Calculated results with some random noise added

According to approximate hybrid DFT (HSE06), substitutional Li on the Ga site (Li_Ga) in beta-Ga2O3 (space group C2/m) has a charge-state transition level (+/0) referenced to the VBM of 1.43 eV.
According to approximate hybrid DFT (HSE06), the Hf-Hf pair (Hf_Al–Hf_Al) in rhombohedral LaAlO3 (remark: the host may rearrange around Hf_Al–Hf_Al(0); the host may rearrange around Hf_Al–Hf_Al(-1); at or just beyond a band edge in HSE06) has a charge-state transition level (0/-) referenced to the VBM of 5.28 eV.
At the approximate hybrid DFT (HSE06) level, C on O's site next to F on O's site in HfO2 (space group Pca21) (remark: the host may rearrange around C_O–F_O(+7); C_O–F_O(+7) may not be converged; the host may rearrange around C_O–F_O(+5); C_O–F_O(+5) may not be converged) shows a charge-state transition level (7+/5+) referenced to the VBM of 1.48 eV.
According to approximate hybrid DFT (HSE06), Ge on Si's site next to interstitial K in α-quartz SiO2 (space group P3221) (remark: the host may rearrange around Ge_Si–K_i(-1)) has a charge-state transition level (+/-) referenced to the VBM of 5.06 eV.
According to approximate hybrid DFT (HSE06), C on O's site next to Ga on Al's site in alpha-Al2O3 (space group R-3c) has a charge-state transition level (0/-) referenced to the VBM of 3.82 eV.
At the approximate hybrid DFT (HSE06) level, the F-Be pair (F_C–Be_Si) in 4H-SiC shows a charge-state transition level (+/-) referenced to the VBM of 1.65 eV.
At the approximate hybrid DFT (HSE06) level, the Mn-C pair (Mn_Ga–C_N) in wurtzite GaN shows a charge-state transition level (0/-) referenced to the VBM of 1.99 eV.
According to approximate hybrid DFT (HSE06), the vacancy-La pair (V_O–La_Hf) in HfZrO4 (space group Pc) (ordered alloy phase) has a charge-state transition level (+/0) referenced to the VBM of 3.62 eV.
At the approximate hybrid DFT (HSE06) level, the vacancy-C pair (V_Si–C_Si) in beta-Si3N4 (space group P63/m) (remark: C_Si–v_Si(+1) can rearrange into a lower defect; the host may rearrange around C_Si–v_Si(+1); C_Si–v_Si can rearrange into a lower defect) shows a charge-state transition level (+/0) referenced to the VBM of 0.54 eV.
At the approximate hybrid DFT (HSE06) level, the vacancy-Zn pair (V_Ga–Zn_Ga) in 3C-GaP (remark: the host may rearrange around Zn_Ga–v_Ga(-2); Zn_Ga–v_Ga can rearrange into a lower defect) shows a charge-state transition level (2-/3-) referenced to the VBM of 1.32 eV.
According to approximate hybrid DFT (HSE06), the F-Al pair (F_i–Al_Ge) in diamond-cubic Ge has a charge-state transition level (0/2-) referenced to the VBM of 0.96 eV.
At the approximate hybrid DFT (HSE06) level, the vacancy-Zr pair (V_La–Zr_La) in A-type La2O3 (remark: the host may rearrange around Zr_La–v_La(+1); the host may rearrange around Zr_La–v_La(0)) shows a charge-state transition level (+/0) referenced to the VBM of 0.84 eV.
At the approximate hybrid DFT (HSE06) level, La on Ca's site next to O on F's site in CaF2 (space group Fm-3m) (remark: the host may rearrange around La_Ca–O_F(+2)) shows a charge-state transition level (2+/+) referenced to the VBM of 2.04 eV.
According to approximate hybrid DFT (HSE06), substitutional As on the Ge site (As_Ge) in rutile GeO2 (space group P42/mnm) has a charge-state transition level (+/-) referenced to the VBM of 4 eV.
According to approximate hybrid DFT (HSE06), the C-C pair (C_i–C_Si) in diamond cubic Si (space group Fd-3m) (remark: at or just beyond a band edge in HSE06) has a charge-state transition level (+/0) referenced to the VBM of -0.04 eV.
At the approximate hybrid DFT (HSE06) level, the vacancy-P pair (V_W–P_Se) in 2H-WSe2 (remark: P_Se–v_W(-3) may not be converged; P_Se–v_W can rearrange into a lower defect) shows a charge-state transition level (2-/3-) referenced to the VBM of 1.01 eV.
At the approximate hybrid DFT (HSE06) level, the H-vacancy pair (H_i–V_Sb) in GaSb-I (remark: v_Sb–H_i(-1) can rearrange into a lower defect; v_Sb–H_i can rearrange into a lower defect) shows a charge-state transition level (0/-) referenced to the VBM of 0.81 eV.
According to approximate hybrid DFT (HSE06), the P-C pair (P_S–C_S) in molybdenite (MoS2) (space group P63/mmc) (remark: C_S–P_S(-2) has its parts in two layers) has a charge-state transition level (-/2-) referenced to the VBM of 1.44 eV.
At the approximate hybrid DFT (HSE06) level, the vacancy-P pair (V_Te–P_Te) in zinc-blende ZnTe (remark: the host may rearrange around P_Te–v_Te(-1); P_Te–v_Te can rearrange into a lower defect) shows a charge-state transition level (+/-) referenced to the VBM of 1.44 eV.
According to approximate hybrid DFT (HSE06), the Si-As pair (Si_Ga–As_Ga) in zinc-blende GaAs has a charge-state transition level (3+/2+) referenced to the VBM of 0.46 eV.
At the approximate hybrid DFT (HSE06) level, the vacancy-Si pair (V_Al–Si_Al) in w-AlN shows a charge-state transition level (-/2-) referenced to the VBM of 2.63 eV.
At the approximate hybrid DFT (HSE06) level, P on Si's site next to P on Si's site in HfSiO4 (space group I41/amd) (remark: some electrons of P_Si–P_Si(-4) may be the host's own; P_Si–P_Si(-4) may not be converged) shows a charge-state transition level (2-/4-) referenced to the VBM of 6.39 eV.